These calculated values have been blurred a little, so none is exact.

Evaluating the GB segregation energy E_seg per defect for a Σ3(112) grain boundary in Mo with S in hole 1 with approximate r2SCAN (Ansatz, relaxing) gives about -1.5 eV.
The value we adopt for the approximate r2SCAN (VASP, on a learned potential's structure, coarse mesh) GB segregation energy E_seg per defect of the Σ27(552) boundary of Mo co-doped with C (interstitial site 2) and S (small-volume substitutional site) is -2.5 eV.
Q: What is the approximate r2SCAN (Ansatz, on a learned potential's structure, coarse mesh) GB segregation energy E_seg per defect for a Σ5 (100) twist boundary in copper with the atom at the spacious site removed? A: about -0.99 eV.
For a system consisting of a (11-22) grain boundary in Ru with O in hole 3, the approximate r2SCAN GB segregation energy E_seg per defect is about -0.29 eV.
At the approximate HSE06 (Ansatz, on a learned potential's structure, mesh ang: 24) level, the GB segregation energy E_seg per defect for a Σ5(210) iridium grain boundary with sulfur occupying interstitial position 1 is -1.89 eV.
Modelling a Σ3(112) grain boundary in Mo with O in hole 2 with approximate HSE06 (VASP, on a learned potential's structure, coarse mesh), one finds that the GB segregation energy E_seg per defect is about -1.91 eV.
The value we adopt for the approximate r2SCAN (Ansatz, on a learned potential's structure, mesh ang: 24, spin orbit: True) GB segregation energy E_seg per defect of Ir Σ9(221) GB + V_Ir (loose site) is -1.09 eV.
Result for a Σ17(410) grain boundary in Cu with its roomy atom taken out, approximate r2SCAN level, GB segregation energy E_seg per defect: about 0.1 eV.
For a (10-14) GB in Ru missing one atom each at its spacious site and its tight site, the approximate r2SCAN (Ansatz, on a learned potential's structure, coarse mesh) GB segregation energy E_seg per defect is -1.55 eV.
